crystal	symmetry	case	method	remark	result
Sn4Zn	Immm	-	ML-DFT (r2SCAN)	-	formation energy 0.13 eV/atom
WIrGaCuO₆	#216	-	ML-DFT (PBEsol)	-	low-frequency dielectric constant 37.2
Y in the Ru matrix (T = 400 K)	-	-	ML-DFT (r2SCAN)	-	free energy of solute segregation to grain boundaries -1.16 eV
Be₂NF	#141	interstitial nitrogen	ML-r²SCAN with HSE06 band edges	further charges may be stable	E(+/0) - E_VBM 1.78 eV
Cu₂SiGe₃	#9	-	ML-r²SCAN+rVV10	-	average LTC at room temperature excluding isotope scattering, from r2SCAN Boltzmann transport calculations 6.6 W/m-K
SnSr₂	#62	lanthanum dopant on a strontium site	ML-hybrid DFT (HSE06)	further charges may be stable	E(+/0) - E_VBM 0.58 eV
P-6m2 NbN(10-12) on P42/mnm ZnF2(100)	-	-	ML-r²SCAN+rVV10 with HSE06 band edges	this method failed a lab check	n-SBH 0.97 eV
stack with a mixed oxide of thorium (75%) and barium (25%) between amorphous SiO₂ and amorphous HfO₂	-	-	ML-DFT (r2SCAN)	a learned potential made the glass; this method failed a lab check; the HfO2 is largely crystalline	threshold voltage shift -0.715 V
Re(0001) on Mg-ended KMgF3(001) (cubic perovskite structure)	-	-	ML-r²SCAN+rVV10 with HSE06 band edges	-	n-SBH 4.68 eV
K₃SbO₃	#198	-	ML-r²SCAN+rVV10	-	electron effective mass m* 3.0 mₑ
KLa2CuSe4	Cmcm	-	ML-DFT (r2SCAN)	-	average linear thermal expansion coefficient at room temperature 15.6 ×10⁻⁶ K⁻¹
C₃H₅ZnN₄S	#2	-	ML-r²SCAN+rVV10	-	hole effective mass m_p* 7.6 mₑ
Si₅S₈	#12	(111̄) surface plane	ML-DFT (r2SCAN)	-	γ_surf 0.07 J/m^2
Ccce AuSn4(010) on P4/mbm Ta3B2(100)	-	-	ML-r²SCAN+rVV10	this method failed a lab check	work of separation 3.15 J/m^2
Al₅Mn₂Nb	#139	-	ML-DFT (r2SCAN)	-	electrical resistivity at 300 K 26.3 micro-ohm cm
NaTaF₆ (sodium hexafluorotantalate)	#132	(102) surface plane	ML-DFT (r2SCAN)	-	E_vac − E_VBM 10.09 eV